Task: estimate the ML model of a learned potential result for non-crystalline Y–Si–Ti–O–N (19.9 at.% Y, 15.8 at.% Si, 4.9 at.% Ti, 35.6 at.% O and 23.8 at.% N).
Answer: density 4.26 g/cm³

Task: estimate the ML model of a learned potential result for amorphous Si79Mg21 oxynitride with 9% N.
Answer: density 2.43 g/cm³

Q: What does an ML model of a learned potential give for non-crystalline GaGeSbSe (atomic ratio Ga:Ge:Sb:Se = 45:8:18:29)?
A: The density is 5.02 g/cm³.

Task: estimate the ML model of a learned potential result for amorphous Si50Al34Sc16 oxide.
Answer: density 2.60 g/cm³

Q: What does an ML model of a learned potential give for non-crystalline Si–Sr–La–O (20.8 at.% Si, 13.1 at.% Sr, 4.6 at.% La and 61.5 at.% O)?
A: The density is 3.68 g/cm³.

Task: estimate the ML model of a learned potential result for non-crystalline Si–Mg–O–N (29.1 at.% Si, 7.3 at.% Mg, 59.8 at.% O and 3.8 at.% N).
Answer: density 2.39 g/cm³

Q: What does an ML model of a learned potential give for non-crystalline Si–Al–Ti–Sr–O (12.2 at.% Si, 9.6 at.% Al, 8.9 at.% Ti, 6.3 at.% Sr and 63 at.% O)?
A: The density is 3.17 g/cm³.

Q: What does an ML model of a learned potential give for non-crystalline Si–Al–Ta–Sr–O (17.4 at.% Si, 7.5 at.% Al, 7.2 at.% Ta, 2 at.% Sr and 65.9 at.% O)?
A: The density is 3.53 g/cm³.

Q: What does an ML model of a learned potential give for non-crystalline Si–Ta–O–N (21.7 at.% Si, 11.2 at.% Ta, 59.1 at.% O and 8.1 at.% N)?
A: The density is 4.01 g/cm³.

Task: estimate the ML model of a learned potential result for amorphous As35Si17Se48.
Answer: density 3.67 g/cm³

Task: estimate the ML model of a learned potential result for non-crystalline Si–Y–O (32.2 at.% Si, 1.3 at.% Y and 66.4 at.% O).
Answer: density 2.28 g/cm³

Q: What does an ML model of a learned potential give for non-crystalline GaGeSeS (atomic ratio Ga:Ge:Se:S = 9:7:49:35)?
A: The density is 3.46 g/cm³.

Q: What does an ML model of a learned potential give for Sb₁₆Si₄₈Te₃₆ glass?
A: The density is 4.47 g/cm³.

Task: estimate the ML model of a learned potential result for amorphous Si68Sc32 oxide.
Answer: density 2.59 g/cm³

Q: What does an ML model of a learned potential give for non-crystalline GeSiTeSe (atomic ratio Ge:Si:Te:Se = 28:6:35:31)?
A: The density is 4.60 g/cm³.

Q: What does an ML model of a learned potential give for non-crystalline SeS (atomic ratio Se:S = 32:68)?
A: The density is 2.67 g/cm³.